Rough figures, taken from calculations and perturbed at random.

With approximate HSE, the E_bind (Hf(Al)⁺¹ + V(O)⁺² -> (Hf(Al)–V(O))⁺³, positive means attraction) for the vacancy-Hf pair (VO–HfAl) in rhombohedral lanthanum aluminate (R3̄c) is -0.8 eV.
Our approximate HSE estimate of the E_bind (Ge(Si)⁰ + Naᵢ⁺¹ -> (Ge(Si)–Naᵢ)⁺¹, positive means attraction) for Ge on Si's site next to interstitial Na in alpha-quartz SiO2 (P3221) is -0.14 eV.
With approximate PBE0, the E_bind (As(Si)⁺¹ + P(Si)⁺¹ -> (As(Si)–P(Si))⁺², positive means attraction) for As on Si's site next to P on Si's site in α-quartz SiO2 (P3221) is -0.95 eV.
The E_bind (Fermi level at the host's own trapped hole's level, positive means attraction) for the Zr-N pair (ZrGa–NO) in β-gallium oxide (remark: N_O–Zr_Ga(+5) may not be converged; the host may rearrange around N_O–Zr_Ga(+5)), according to approximate HSE, is about -2.55 eV.
Within approximate r²SCAN, the E_bind (Al(Mg)⁺¹ + V(Mg)⁻² -> (Al(Mg)–V(Mg))⁻¹, positive means attraction) for the vacancy-Al pair (VMg–AlMg) in rock-salt magnesium oxide comes to 0.65 eV.
With exchange and correlation described by approximate r²SCAN, the E_bind (Mg(Si)⁰ + N(O)⁰ -> (Mg(Si)–N(O))⁰, positive means attraction) for the N-Mg pair (NO–MgSi) in low quartz (silica) (remark: Mg_Si–N_O can rearrange into a lower defect; the host may rearrange around Mg_Si(0)) is 2.54 eV.
If you need the E_bind (S(N)⁺¹ + Nᵢ⁺³ -> (S(N)–Nᵢ)⁺⁴, positive means attraction) for the N-S pair (Nᵢ–S(N)) in alpha-gallium nitride (remark: S_N–N_i(+4) has rearranged away from the named sites; S_N–N_i(+4) may not be converged), approximate HSE gives -1.89 eV.
The approximate r²SCAN E_bind (Ca(Hf)⁻² + Cuᵢ⁺¹ -> (Ca(Hf)–Cuᵢ)⁻¹, positive means attraction) for the Cu-Ca pair (Cuᵢ–Ca(Hf)) in monoclinic hafnium oxide (P2₁/c) is about 0.99 eV.
Here the E_bind (Hf(Si)⁰ + V(O)⁻¹ -> (Hf(Si)–V(O))⁻¹, positive means attraction) for the vacancy-Hf pair (VO–HfSi) in quartz (silica) (P3₂21) is given by approximate HSE as about 0.6 eV.
[approximate HSE] The E_bind (Bi(Si)⁺¹ + C(Si)⁰ -> (Bi(Si)–C(Si))⁺¹, positive means attraction) for the C-Bi pair (CSi–BiSi) in diamond cubic silicon (Fd3̄m) is about -0.02 eV.
For Al on Sn's site next to Zn on Sn's site in rutile SnO2 (P42/mnm) (remark: the host may rearrange around Al_Sn–Zn_Sn(-1)), the approximate PBE0 E_bind (Al(Sn)⁻¹ + Zn(Sn)⁰ -> (Al(Sn)–Zn(Sn))⁻¹, positive means attraction) is 1.05 eV.
For a system consisting of Y on Hf's site next to Y on Hf's site in HfZrO4 (Pc, an ordered alloy) (remark: the host may rearrange around Y_Hf–Y_Hf(+1); the host may rearrange around Y_Hf(+1)), the approximate HSE E_bind (Y(Hf)⁰ + Y(Hf)⁺¹ -> (Y(Hf)–Y(Hf))⁺¹, positive means attraction) is 0.28 eV.
